# Properties predicted by machine learning for known or invented materials (not simulated directly)

Sr2PtO4 (Imma) by ML-r2SCAN → κ$_L$ (avg., isotopically pure, 300 K, r2SCAN-BTE) 8 W/(m K)
Cs3Y3USe8 (#166), T/K = 300 by ML-r2SCAN+rVV10 → lattice thermal conductivity without isotope scattering 1.6 W/(m K)
AlBi12RuO23 (#20), T/K = 300 by ML-r2SCAN → lattice thermal conductivity without isotope scattering 1.0 W/(m K)
Sr$_2$ZnP$_2$ (Cmc2$_1$), at 300 K by ML-r2SCAN → lattice thermal conductivity without isotope scattering 2.1 W/(m K)
ordered LaAs$_{0.5}$P$_{0.5}$ (C2/m) by ML-r2SCAN+rVV10 → κ$_L$ (avg., isotopically pure, 300 K, r2SCAN-BTE) 9 W/(m K)
CsTlCl$_2$ (R$\bar{3}$m), at 300 K by ML-r2SCAN+rVV10 → lattice thermal conductivity without isotope scattering 0.6 W/(m K)
Na$_3$Sc$_5$Ti$_{10}$Ag$_2$O$_{30}$ (Cm) by ML-r2SCAN → κ$_L$ (avg., isotopically pure, 300 K, r2SCAN-BTE) 2.0 W/(m K)
Th$_2$TiO$_6$ (P4$_2$/mnm), at 300 K by ML-r2SCAN → lattice thermal conductivity without isotope scattering 4 W/(m K)
GeS3Zn (Cm, No. 8), temperature: 300 by ML-r2SCAN+rVV10 → κ$_L$ (avg., isotopically pure, 300 K, r2SCAN-BTE) 10 W/(m K)
KMg$_4$LaS$_6$ (I4$_1$/amd), temperature: 300 by ML-r2SCAN+rVV10 → κ$_L$ (avg., isotopically pure, 300 K, r2SCAN-BTE) 2.9 W/(m K)
In$_2$SnTe (I$\bar{4}$2d), temperature: 300 by ML-r2SCAN+rVV10 → κ$_L$ (avg., isotopically pure, 300 K, r2SCAN-BTE) 4 W/(m K)
Cu$_2$CdGeTe$_3$Se (Cm) by ML-r2SCAN+rVV10 → κ$_L$ (avg., isotopically pure, 300 K, r2SCAN-BTE) 4 W/(m K)
Ba$_2$GeO$_4$ (I4/mmm), at 300 K by ML-r2SCAN → lattice thermal conductivity without isotope scattering 7 W/(m K)
Rb2CeW3O12 (R-3m), temperature: 300 by ML-r2SCAN → κ$_L$ (avg., isotopically pure, 300 K, r2SCAN-BTE) 1.9 W/(m K)
Tl$_2$SiCl$_6$ (Fm$\bar{3}$m), at 300 K by ML-r2SCAN+rVV10 → lattice thermal conductivity without isotope scattering 0.6 W/(m K)
NaCd$_2$GaTe$_4$ (Amm2), at 300 K by ML-r2SCAN → lattice thermal conductivity without isotope scattering 1.0 W/(m K)